Surrogate-model predictions

estimated HSE06 gives aluminum in place of one hafnium atom paired with a Sr_Hf substitution in monoclinic HfO2 (remark: shallow levels aren't counted) a CBM-referenced depth of ε(0/-1) of 4.89 eV.
surrogate HSE06 predicts that Fe occupying one Al site next to the K-on-Al substitution in α-Al2O3 (remark: shallow levels aren't counted) has a +3/+2 ionization level above the VBM of 0.05 eV.
ML-estimated HSE06 gives the Sb_Ga-Zr_Ga complex in InGaZnO4 (P2/m) (an ordered alloy) (remark: shallow levels aren't counted) a charge transition level (+3/+2) below the conduction band minimum of 0.05 eV.
estimated HSE06 predicts that the Hf_Zr-Cu_i pair in monoclinic ZrO2 has a binding energy (positive if they attract) (Hf_Zr(0) + Cu_i(+1) → Hf_Zr–Cu_i(+1)) of 0.02 eV.
surrogate HSE06 predicts that a complex of a vacancy left by a missing Te atom and substitutional N on the Te site at nearest-neighbour separation in sphalerite-type CdTe (remark: shallow levels aren't counted) has a +1/-1 thermodynamic level (from VBM) of 1.33 eV.
ML-predicted r2SCAN gives interstitially diffusing W [0] in silicon a diffusion barrier of 1.95 eV.
ML-estimated HSE06 gives lithium substituting for silicon next to tin substituting for silicon in α-quartz SiO2 a pair binding energy for a Fermi level at mid-gap of 0.83 eV.
ML-HSE06 predicts that the first-neighbour pair formed by a single W atom replacing Hf and C at a site normally held by Zr in Hf0.5Zr0.5O2 in hafnia's polar orthorhombic form, with Hf and Zr in alternate (001) planes has a binding energy of the pair in charge state -3 of 0.74 eV.
surrogate r2SCAN gives O_int [+2] in GaN (P63mc) (wurtzite) a migration barrier of 1.98 eV.
estimated HSE06 gives a complex of Lu replacing a Si atom and a Ni_i interstitial in 4H-SiC (remark: shallow levels aren't counted) a +1/0 charge-state transition energy above the VBM of 0.8 eV.
estimated HSE06 predicts that migration of interstitial Hf in Ge (Fd-3m) (diamond-cubic, charge +1) has a migration barrier of 1.94 eV.
ML-predicted HSE06 gives a single As vacancy adjacent to Ge on the Ga sublattice in zinc-blende GaAs a binding energy (positive if they attract) (Ge_Ga(+1) + v_As(-1) → Ge_Ga–v_As(0)) of 0.74 eV.
estimated HSE06 predicts that a complex of substitutional zirconium on the tungsten sublattice and a H_i interstitial in 2H-WS2 has a reaction energy gain for Zr_W(-2) + H_i(+1) → Zr_W–H_i(-1) of 1.52 eV.
surrogate HSE06 predicts that the B_Al-O_N complex in 2H-AlN has a stabilization energy of the pair in B_Al(0) + O_N(+1) → B_Al–O_N(+1) of 0.73 eV.
ML-predicted r2SCAN predicts that diffusing Ti interstitials with charge +4 in rhombohedral YOF has a kinetic barrier to long-range diffusion of 2.21 eV.
estimated r2SCAN gives N interstitial, q = +2 in InP (zinc-blende) a kinetic barrier to long-range diffusion of 1.53 eV.
ML-HSE06 predicts that a Li interstitial beside Mo replacing a Zn atom in wurtzite ZnO (remark: shallow levels aren't counted) has a +4/+3 level, VBM-referenced of 0.48 eV.
ML-predicted HSE06 gives a complex of substitutional Mg on the Ga sublattice and a Se atom occupying an O site in β-Ga2O3 a complex binding energy with E_F at mid-gap of -0.08 eV.
ML-HSE06 gives the 0 state of diffusing Fe interstitials in LaAlO3 (rhombohedral) a diffusion barrier of 1.17 eV.
ML-estimated r2SCAN predicts that interstitially diffusing As [+1] in rock-salt MgO has a long-range migration barrier of 0.86 eV.
surrogate HSE06 gives the P_O substitutional defect and Cl on the O sublattice on neighbouring sites in anatase (TiO2) (remark: shallow levels aren't counted) a distance of the +8/+6 level below the conduction band of 1.97 eV.
surrogate HSE06 gives As on Ge's site next to K on Ge's site in quartz-type GeO2 a binding energy (attraction positive) for As_Ge(+1) + K_Ge(-3) → As_Ge–K_Ge(-2) of 2.35 eV.
ML-HSE06 predicts that the Li_Mo-Na_i complex in 2H-MoS2 (P63/mmc) (remark: shallow levels aren't counted) has a position of the -1/-2 level above the VBM of 0.54 eV.
ML-HSE06 gives a complex of a Sc atom occupying an Y site and interstitial Be in bixbyite Y2O3 a complex binding energy for total charge +2 of 0.37 eV.
ML-predicted HSE06 predicts that Ga substituting N and migrating via a N vacancy with charge +1 in β-Si3N4 has an energy barrier for diffusion (excluding formation) of 4.38 eV.
ML-HSE06 predicts that a complex of substitutional Ge on the In site and one Cr atom in an interstitial position at nearest-neighbour separation in bixbyite In2O3 has a binding energy of the complex formed via Ge_In(+1) + Cr_i(+2) → Ge_In–Cr_i(+3) of -0.29 eV.
surrogate HSE06 gives N on C's site next to Si on C's site in cubic diamond (C) a binding energy of the neutral pair of 1 eV.